Estimated by a model fitted to DFT

| crystal | system | theory | binding energy (positive if they attract) (v_N(-1) + Fe_i(0) → v_N–Fe_i(-1)) [eV] |
|---|---|---|---|
| orthorhombic Si2N2O | complex of a vacant N site and an extra, interstitial Fe atom | ML-estimated HSE06 | 2.19 |